# Approximate values from a learned model for real and hypothetical materials (not simulated directly)

When Y2Ni2O5 in C2/m (at 300 K) is calculated with ML-DFT-r2SCAN, the lattice thermal conductivity κ_L is 3.7 W/m-K.
We ran ML-DFT-r2SCAN on the magnesium chromium titanium bromide Mg2Cr3TiBr8 in R-3m, no. 166 (300 K) and found that its lattice thermal conductivity κ_L is 2.06 W/m-K.
We ran ML-DFT-r2SCAN on the calcium praseodymium platinum oxide CaPr2PtO6 in P2_1/c, no. 14 (300 K) and found that its lattice thermal conductivity κ_L is 3.8 W/m-K.
When the lead hafnium titanium oxide Pb4Hf3TiO12 in Pm, no. 6 (300 K) is calculated with ML-r2SCAN+U, the lattice thermal conductivity κ_L is 1.50 W/m-K.
When the zinc beryllium sulfide Zn3BeS4 in I-42m, no. 121 (300 K) is calculated with ML-DFT-r2SCAN, the lattice thermal conductivity κ_L is 19.8 W/m-K.
When Y6ScAl3In2N12 in Cm (at 300 K) is calculated with ML-DFT-r2SCAN, the lattice thermal conductivity κ_L is 8.2 W/m-K.
When the sodium zinc fluoride Na2ZnF4 in Pnma, no. 62 (300 K) is calculated with ML-DFT-r2SCAN, the lattice thermal conductivity κ_L is 2.22 W/m-K.
We ran ML-r2SCAN+rVV10 on DySCl in Pmmn, no. 59 (300 K) and found that its lattice thermal conductivity κ_L is 4.7 W/m-K.
We ran ML-DFT-r2SCAN on Na4MgAlSi4O12Br in I-4 (at 300 K) and found that its lattice thermal conductivity κ_L is 2.22 W/m-K.
When the sodium cobalt selenide Na8CoSe6 in P6_3cm, no. 185 (300 K) is calculated with ML-r2SCAN+U, the lattice thermal conductivity κ_L is 0.91 W/m-K.
We ran ML-DFT-r2SCAN on the copper vanadium cadmium oxide Cu3VCd2O6 in C2/m, no. 12 (300 K) and found that its lattice thermal conductivity κ_L is 4.6 W/m-K.
We ran ML-r2SCAN+rVV10 on CsGdGeS4 in P-1 (at 300 K) and found that its lattice thermal conductivity κ_L is 0.96 W/m-K.
When the yttrium copper oxide Y4CuO7 in C2/m, no. 12 (300 K) is calculated with ML-DFT-r2SCAN, the lattice thermal conductivity κ_L is 4.5 W/m-K.
When Mn3BiK2O6 in C2/m (at 300 K) is calculated with ML-DFT-r2SCAN, the lattice thermal conductivity κ_L is 2.40 W/m-K.
We ran ML-DFT-r2SCAN on pyrochlore Pt2Y2O7 (300 K) and found that its lattice thermal conductivity κ_L is 20.9 W/m-K.
We ran ML-r2SCAN+U on PbCoMoO6 in P-31c (at 300 K) and found that its lattice thermal conductivity κ_L is 4.8 W/m-K.
We ran ML-r2SCAN+U on MoPS4F in Pmn2_1, no. 31 (300 K) and found that its lattice thermal conductivity κ_L is 2.70 W/m-K.
We ran ML-r2SCAN+U on the magnesium manganese tantalum oxide Mg2MnTaO6 in P1, no. 1 (300 K) and found that its lattice thermal conductivity κ_L is 7.6 W/m-K.
We ran ML-DFT-r2SCAN on the lutetium tantalum aluminum oxide LuTa2AlO8 in I4_1md, no. 109 (300 K) and found that its lattice thermal conductivity κ_L is 5.2 W/m-K.
When CaMnTe2 in P-4m2 (at 300 K) is calculated with ML-DFT-r2SCAN, the lattice thermal conductivity κ_L is 2.49 W/m-K.
We ran ML-DFT-r2SCAN on In2Al3Na15Se6S9 in Cm, no. 8 (300 K) and found that its lattice thermal conductivity κ_L is 0.82 W/m-K.
We ran ML-DFT-r2SCAN on the magnesium chromium tin oxide Mg3Cr3SnO13 in Cmmm, no. 65 (300 K) and found that its lattice thermal conductivity κ_L is 5.3 W/m-K.
When the lanthanum silver molybdenum oxide LaAgMo2O8 in I-4, no. 82 (300 K) is calculated with ML-r2SCAN+rVV10, the lattice thermal conductivity κ_L is 1.68 W/m-K.
We ran ML-r2SCAN+U on the lithium copper fluoride LiCuF3 in Pm-3m, no. 221 (300 K) and found that its lattice thermal conductivity κ_L is 3.21 W/m-K.
We ran ML-DFT-r2SCAN on the lutetium yttrium scandium oxide Lu3YSc4O12 in Pm, no. 6 (300 K) and found that its lattice thermal conductivity κ_L is 2.75 W/m-K.
When MnBi2CO8 in Cmmm, no. 65 (300 K) is calculated with ML-r2SCAN+U, the lattice thermal conductivity κ_L is 5.4 W/m-K.
When ZnCdGe2As4 in I-4, no. 82 (300 K) is calculated with ML-DFT-r2SCAN, the lattice thermal conductivity κ_L is 10.0 W/m-K.
We ran ML-r2SCAN+rVV10 on the tin zirconium telluride Sn6ZrTe8 in Fm-3m, no. 225 (300 K) and found that its lattice thermal conductivity κ_L is 0.99 W/m-K.
When Co3FeH4O4 in P-1, no. 2 (300 K) is calculated with ML-r2SCAN+U, the lattice thermal conductivity κ_L is 9.8 W/m-K.
We ran ML-DFT-r2SCAN on SrFeO4B in Ccc2, no. 37 (300 K) and found that its lattice thermal conductivity κ_L is 2.20 W/m-K.
We ran ML-r2SCAN+rVV10 on the calcium lanthanum indium selenide Ca2LaInSe4 in P2/m, no. 10 (300 K) and found that its lattice thermal conductivity κ_L is 2.24 W/m-K.
We ran ML-DFT-r2SCAN on Bi6SO12 in R-3 (at 300 K) and found that its lattice thermal conductivity κ_L is 1.42 W/m-K.